Estimates for ideal, clean interfaces

Formula; Method; W_sep [J/m²]
Pm-3m TaIr3(111) on Pm-3m NbIr3(100); ML-estimated r2SCAN+rVV10; 5.81